ML-HSE06 gives Ba8Ag21Sb3PAt7 (P-4m2) an estimated band gap of 0.0 eV.
ML-r2SCAN predicts that Mo3Al/a-Al2O3 (remark: a learned potential made the glass) has a unrelaxed work of separation of 1.8 J/m².
ML-r2SCAN predicts that Sr3ZnAlGe2 (Imm2, orthorhombic) has a resistivity at 300 K of 76 μΩ cm.
ML-r²SCAN+rVV10 gives Ba2ZnMg (Amm2, orthorhombic) a formation energy of -0.1 eV per atom.
ML-r²SCAN with HSE06's shift predicts that a-Te-S-Si-Ge (30 at.% S, 18 at.% Si and 17 at.% Ge, balance Te) (remark: a learned potential made the glass; this method failed a lab check) has an estimated Tauc gap of 1.0 eV.
ML-r²SCAN+U predicts that a neutral vacant O site (VO) in Y2NiGeO6 (P21/c, monoclinic) (under oxygen-rich conditions) has a formation energy of 5.6 eV.
ML-r²SCAN+rVV10 predicts that NbHTeS (R3m) has a mean electron effective mass of 0.6 electron masses.
ML-r2SCAN gives AgLa(SeO4)2 (R-3, rhombohedral) a bulk modulus of 50 GPa.
ML-r²SCAN+rVV10 gives Ca2GeAsP (P21/m, monoclinic) a plasma frequency of 2.0 eV.
ML-r²SCAN+rVV10 predicts that NiI6F2 (R3m, rhombohedral) has a hole mass of 1.2 m_e.
ML-r²SCAN with HSE06 band edges gives a Ti5Sn3 contact on GaAs(001) (remark: this method failed a lab check) an electron barrier of 0.6 eV.
ML-r2SCAN predicts that amorphous Fe50B41P9 (remark: a learned potential made the glass; the modulus is about 15% above a fully relaxed glass's) has a Young's modulus of 215 GPa.